Rough figures, taken from calculations and perturbed at random

crystal & symmetry & case & method & remark & result \\
\hline
AlAs & - & Be substituting for Al adjacent to an Al vacancy defect & approximate hybrid DFT (HSE06) & Be_Al–v_Al can rearrange into a lower defect & (2-/3-) level relative to the valence band maximum 1.61 eV \\
zinc-blende Si$_{0.5}$Ge$_{0.5}$ & F$\bar{4}$3m, no. 216 & B substituting for Ge adjacent to a Ge vacancy defect, ordered alloy & approximate hybrid DFT (HSE06) & B_Ge–v_Ge(-1) can rearrange into a lower defect; B_Ge–v_Ge(-2) can rearrange into a lower defect & (-/2-) level relative to the valence band maximum 0.49 eV \\
rutile SnO$_{2}$ & P4$_{2}$/mnm, no. 136 & Sb substituting for Sn adjacent to Zn substituting for Sn & approximate hybrid DFT (HSE06) & - & (2+/+) level relative to the valence band maximum 0.25 eV \\
β-Si$_{3}$N$_{4}$ & - & Ge substituting for Si adjacent to a Si vacancy defect & approximate hybrid DFT (HSE06) & Ge_Si–v_Si can rearrange into a lower defect & acceptor ionization energy (0/-) 1.41 eV \\
C & Fd$\bar{3}$m, no. 227 & Sn on a lattice site adjacent to Sn on a lattice site & approximate hybrid DFT (HSE06) & Sn_C–Sn_C(0) may not be converged; Sn_C–Sn_C(-2) may not be converged & (0/2-) level relative to the valence band maximum 4.3 eV \\
HfZrO4 & Pc & Sc on Hf's site next to W on Hf's site, an ordered alloy & approximate hybrid DFT (HSE06) & - & (-/2-) level relative to the valence band maximum 4.87 eV \\
Si & - & Ge on a lattice site adjacent to N in an interstitial position & approximate hybrid DFT (HSE06) & - & (+/0) level relative to the valence band maximum 0.47 eV \\
4H-SiC & P6$_{3}$mc, no. 186 & native C interstitial & approximate hybrid DFT (HSE06) & - & (2+/+) level relative to the valence band maximum 1.08 eV \\
GaAs & - & As-on-Ga antisite defect adjacent to O substituting for As & approximate hybrid DFT (HSE06) & - & (+/-) level relative to the valence band maximum 1.26 eV \\
A-La$_{2}$O$_{3}$ & - & F substituting for O adjacent to a La vacancy defect & approximate hybrid DFT (HSE06) & F_O–v_La can rearrange into a lower defect & (2-/3-) level relative to the valence band maximum 5.02 eV \\
wurtzite GaN & P63mc & B on Ga's site next to a vacancy of Ga & approximate hybrid DFT (HSE06) & B_Ga–v_Ga can rearrange into a lower defect & (+/0) level relative to the valence band maximum 0.66 eV \\
baddeleyite (ZrO$_{2}$) & - & Sc substituting for Zr adjacent to H in an interstitial position & approximate hybrid DFT (HSE06) & - & (+/0) level relative to the valence band maximum 0.37 eV \\
zinc-blende GaP & F-43m & Si on Ga's site next to a vacancy of Ga & approximate hybrid DFT (HSE06) & Si_Ga–v_Ga can rearrange into a lower defect & (-/2-) level relative to the valence band maximum 0.99 eV \\
h-BN & P63/mmc & Si on B's site next to Si on B's site & approximate hybrid DFT (HSE06) & Si_B–Si_B(-2) has rearranged away from the named sites & (0/2-) level relative to the valence band maximum 4.85 eV \\
cubic Sc$_{2}$O$_{3}$ & Ia$\bar{3}$, no. 206 & F substituting for O adjacent to N substituting for O & approximate hybrid DFT (HSE06) & - & (+/0) level relative to the valence band maximum 1.65 eV \\
monoclinic Ga$_{2}$O$_{3}$ & - & Ga vacancy defect & approximate hybrid DFT (HSE06) & the host may rearrange around v_Ga(-2); v_Ga can rearrange into a lower defect & (2-/3-) level relative to the valence band maximum 2.11 eV \\
AlN & - & B substituting for Al adjacent to an Al vacancy defect & approximate hybrid DFT (HSE06) & B_Al–v_Al(+3) can rearrange into a lower defect; the host may rearrange around B_Al–v_Al(+3); B_Al–v_Al can rearrange into a lower defect & (3+/+) level relative to the valence band maximum 0.11 eV \\
HfSiO4 & I41/amd & Y on Hf's site next to a vacancy of O & approximate hybrid DFT (HSE06) & - & (2-/3-) level relative to the valence band maximum 7.34 eV \\
alpha-Al2O3 & R-3c & Ca on Al's site next to a vacancy of Al & approximate hybrid DFT (HSE06) & Ca_Al–v_Al(-1) can rearrange into a lower defect; Ca_Al–v_Al can rearrange into a lower defect & (-/2-) level relative to the valence band maximum 1.13 eV \\
rhombohedral AlLaO$_{3}$ & - & Si substituting for Al adjacent to an O vacancy defect & approximate hybrid DFT (HSE06) & - & (2+/+) level relative to the valence band maximum 3.58 eV \\
m-HfO$_{2}$ & - & Sc substituting for Hf adjacent to Si substituting for Hf & approximate hybrid DFT (HSE06) & some electrons of Sc_Hf–Si_Hf(-3) may be the host's own & (2-/3-) level relative to the valence band maximum 5.27 eV \\
tetragonal TiSrO$_{3}$ & I4/mcm, no. 140 & Sc substituting for Ti adjacent to a Sr vacancy defect & approximate hybrid DFT (HSE06) & sensitive to the host's soft mode; the perfect host can distort, which the reference lacks; the host may rearrange around Sc_Ti–v_Sr(0) & (0/3-) level relative to the valence band maximum 0.55 eV \\
C-type Y$_{2}$O$_{3}$ & - & Ge substituting for Y adjacent to Si substituting for Y & approximate hybrid DFT (HSE06) & - & (0/2-) level relative to the valence band maximum 4.92 eV \\
MgO & - & Ti substituting for Mg adjacent to an O vacancy defect & approximate hybrid DFT (HSE06) & - & (3+/2+) level relative to the valence band maximum 2.96 eV \\
2H-WSe$_{2}$ & P6$_{3}$/mmc, no. 194 & Mo substituting for W adjacent to a W vacancy defect & approximate hybrid DFT (HSE06) & - & (-/2-) level relative to the valence band maximum 1.14 eV \\
ZnTe & F-43m & Al on Zn's site next to N on Te's site & approximate hybrid DFT (HSE06) & at or just beyond a band edge in HSE06 & acceptor ionization energy (0/-) 2.04 eV \\
molybdenite (MoS$_{2}$) & P6$_{3}$/mmc, no. 194 & molybdenum–sulfur divacancy & approximate hybrid DFT (HSE06) & a lower state of v_Mo–v_S(-1) may be missing & (-/2-) level relative to the valence band maximum 0.48 eV \\
InGaZnO4 & P2/m & vacancy of Zn next to interstitial H, an ordered alloy & approximate hybrid DFT (HSE06) & the host may rearrange around v_Zn–H_i(+1) & (+/-) level relative to the valence band maximum 0.7 eV \\